According to ML-r2SCAN+U, LuCo2SiC (space group Cmcm) has a shear modulus G of 101 GPa.
According to ML-r2SCAN meta-GGA, FePd on amorphous Al2O3 (remark: a learned potential made the glass; this method failed a lab check) has a WF_eff of 4.79 eV.
According to ML-GGA-PBEsol, CaGe2 (space group R-3m) has a ρ(300 K) of 43.7 uOhm cm.
According to ML-r2SCAN with HSE06 band edges, the ZrRu2/Si (110) metal-semiconductor junction, with Ti segregation (remark: this method failed a lab check) has a barrier height ΦBn of 0.43 eV.
At the ML-r2SCAN, from the Fermi surface level, Ca5SnBr4 (space group I4/m) shows an average plasma frequency of 3.09 eV.
According to ML-r2SCAN+rVV10, the HfFeTe3 bilayer (remark: this method failed a lab check) has a work of adhesion of 0.317 J/m2.
At the ML-r2SCAN meta-GGA level, Ag7Al3 (space group C2/m) shows an ωp of 7.46 eV.
At the ML-HSE06+SOC level, the AlSb–InxAl1−xAs (x = 0.375) heterointerface, coherently strained to (001)-oriented InP (remark: this method failed a lab check) shows a valence band offset (AlSb relative to In0.375Al0.625As) of 0.76 eV.
At the ML-r2SCAN meta-GGA level, Rb8Ag2BiIrF16 (space group P-1) shows an effective mass of a hole (m*h) of 24.1 m_e.
At the ML-r2SCAN meta-GGA level, BaSrTiO4 (space group Cmmm) shows a shear modulus G of 70 GPa.
At the ML-r2SCAN meta-GGA level, Ho2Pd2Sn(210) surface (space group P42/mnm) shows a work function φ of 3.72 eV.
At the ML-r2SCAN+rVV10 with HSE06 band edges level, CrB-type TaB (010)/cubic CdTe (110) (remark: this method failed a lab check) shows a barrier height ΦBn of 0.06 eV.
At the ML-PBEsol+SOC level, Y6RhBi2 (space group P63/mmc) shows a ρ(300 K) of 143 uOhm cm.
According to ML-r2SCAN meta-GGA, amorphous germanium gallium zinc oxide (Ge0.56Ga0.27Zn0.17O1.695) (remark: a learned potential made the glass) has a static relative permittivity εr of 9.2.
According to ML-r2SCAN on a learned potential's paths, C migration by the vacancy mechanism in Ga2Fe6BC (space group P-62m) (path: the easiest) has a migration barrier of 2.35 eV.
At the ML-r2SCAN meta-GGA level, an isolated Sc impurity in Mg (space group P63/mmc) shows an E_sol relative to the pure solute element of 0.19 eV.